Values estimated by a neural network for materials that may not exist.

crystal	symmetry	method	mh [m_0]
N8H10O3	P-1	ML-r2SCAN+rVV10	10